Approximate values from a learned model for real and hypothetical materials:

K2MoSe4 in P-42m, at a temperature of 300 K by ML-r²SCAN+rVV10 => isotopically pure lattice thermal conductivity 0.55 W/(m K)
SrP6N12H4 in Fmm2, at a temperature of 300 K by ML-DFT-r2SCAN => isotopically pure lattice thermal conductivity 7.9 W/(m K)
YTa2Bi5Pd2O18 in Fmmm, at 300 K by ML-DFT-r2SCAN => isotopically pure lattice thermal conductivity 1.95 W/(m K)
Cu6ZrTaTe7I in Cm by ML-r²SCAN+rVV10 => mean lattice thermal conductivity with one isotope of each element at 300 K by the Boltzmann equation in r2SCAN 1.98 W/(m K)
Na3BN2 in P21/c, at a temperature of 300 K by ML-DFT-r2SCAN => isotopically pure lattice thermal conductivity 2.38 W/(m K)
Hf2O(AsO4)2 in Cmce, at a temperature of 300 K by ML-DFT-r2SCAN => isotopically pure lattice thermal conductivity 3.9 W/(m K)
Cd3Sn2H3I3 in Aem2, at a temperature of 300 K by ML-DFT-r2SCAN => isotopically pure lattice thermal conductivity 0.59 W/(m K)
Ac2PuTl2CoCu2O10 in P-3c1 by ML-DFT-r2SCAN => mean lattice thermal conductivity with one isotope of each element at 300 K by the Boltzmann equation in r2SCAN 1.53 W/(m K)
Ca3NpN4 in I4/mmm, temperature: 300 by ML-DFT-r2SCAN => mean lattice thermal conductivity with one isotope of each element at 300 K by the Boltzmann equation in r2SCAN 12.5 W/(m K)
YSbSe3 in P21/m by ML-r²SCAN+D4 => mean lattice thermal conductivity with one isotope of each element at 300 K by the Boltzmann equation in r2SCAN 3.12 W/(m K)
NdSeCl in P4/nmm, at a temperature of 300 K by ML-r²SCAN+rVV10 => isotopically pure lattice thermal conductivity 4.1 W/(m K)
CaV2O4 in P21/c, at 300 K by ML-DFT-r2SCAN => isotopically pure lattice thermal conductivity 9.7 W/(m K)